# ML estimates for materials that may not exist (not simulated directly)

Calculations on Ca₅Si₃/Ge (001) with ML-r2SCAN yield an interface energy E_int of -0.25 J/m^2.
Calculations on the GaAs/Cd₀.₄₃₇₅Mg₀.₅₆₂₅S₀.₈₁₂₅Se₀.₁₈₇₅ interface, coherently strained to (001)-oriented GaAs with ML-HSE06 with spin–orbit coupling (remark: this method failed a lab check) yield a valence band step from the second layer to the first layer of 1.75 eV.
With ML-r²SCAN with HSE06 band edges, we obtain for Si-site P (P_Si) in monoclinic ordered TiPtSn₀.₅Si₀.₅ [Pm] (in the growth that favours it most) (remark: further charges may be stable) an E_form (EF at midgap) of 0.49 eV.
Calculations on Be5Sn2Ge3Sb10 [C2/m] with ML-r²SCAN and r²SCAN+rVV10 yield a clamped-ion dielectric permittivity ε(∞) of 15.5.
Calculations on TiIr3 on AlAs(001) with ML-r2SCAN yield an interface energy E_int of 0.81 J/m^2.
Calculations on the (112) surface of NaCaScCdF8 [I-4m2] with ML-r2SCAN yield a specific surface energy of 0.56 J/m^2.
With ML-r2SCAN, we obtain for the (001) monoclinic Au₅Ag₄La₄O₅ surface [C2/m] a specific surface energy of 0.72 J/m^2.
With an ML model of a learned potential, we obtain for non-crystalline Si₀.₅₃Ta₀.₃₁Al₀.₁₆O₁.₁₅N₀.₆₂ a density (d) of 4.51 g cm⁻³.